Estimates, from a fitted model

props['Er2YC2N']['ML-estimated elastic constant c11'] = '210 gigapascals'